Estimates from a network trained on simulations for materials that may not exist.

CaNb₂O₄ in Pmmn, no. 59 by ML-HSE06 => electronic part of the polarisability (α_el) 14.6 Å³ per formula unit
O₂₄Pr₁₀S₃ in C2, no. 5 by ML-r2SCAN => electronic part of the polarisability (α_el) 66.1 Å³ per formula unit
Cs2GaSbTe in R3m by ML-HSE06 => electronic part of the polarisability (α_el) 31.9 Å³ per formula unit
gadolinium oxyselenide (Gd₂O₂Se) in I4/mmm, no. 139 by ML-r2SCAN => electronic part of the polarisability (α_el) 13.4 Å³ per formula unit